formula  space group  system  functional  remark  result
RhTe2/1L-InSe junction  -  -  ML-r²SCAN+rVV10  -  ideal work of separation (unrelaxed) 0.29 J/m²
NbV2(11-20) slab  No. 164  -  ML-DFT (r2SCAN)  -  E_surf 2.39 J/m²
MnSi3 on amorphous Al2O3 with 7 O/nm² between them  -  -  ML-DFT (r2SCAN)  a learned potential made the glass; this method failed a lab check  EWF 4.43 eV
PbIn3 on amorphous SiO2  -  -  ML-DFT (r2SCAN)  a learned potential made the glass; this method failed a lab check  EWF 3.96 eV
CaNa4O3(21-1) slab  No. 14  -  ML-r²SCAN+rVV10  -  ionization potential (IP) 3.02 eV
Pt (111)/W2B (101) interface  -  -  ML-r²SCAN+rVV10  this method failed a lab check  ideal work of separation (W_sep) 5.24 J/m²
Li3PuRh2S6  No. 12  -  ML-DFT (r2SCAN)  -  bulk modulus K 63 GPa
amorphous Al66Te34 oxide  -  -  ML-r²SCAN+rVV10  a learned potential made the glass  volumetric mass density 4.24 g/cm^3
AgS2Se2YZr  No. 160  V(Zr) migration, ion charge: 1, path: the easiest  ML-HSE06 on a learned potential's paths  -  migration energy 1.36 eV
Mo (111)/1L-WSi2N4 junction  -  -  ML-r²SCAN+rVV10 with HSE06 band edges  this method failed a lab check  φ_Bn 0.26 eV
Sr6Ta7N14  P-1  (3-11) surface  ML-DFT (r2SCAN)  -  work function Φ 2.11 eV
Hf2Pt2In  P4/mbm  -  ML-DFT (PBEsol)  -  modulus of rigidity 67 GPa
largely disordered PdTi electrode on a-Al2O3, with 7 O/nm² at the interface  -  -  ML-DFT (r2SCAN)  a learned potential made the glass; this method failed a lab check  EWF 4.29 eV
Ba2Rh5GaSi2  P4/mbm  -  ML-DFT (r2SCAN)  -  ΔE_f -0.65 eV per atom
zirconium monosulfide (ZrS)  No. 187  V(S) migration, path: the easiest  ML-r²SCAN on a learned potential's paths  -  migration energy 3.23 eV
Pd3Co3SnO7  R3  -  ML-hybrid DFT (HSE06)  -  estimated E_gap 0.05 eV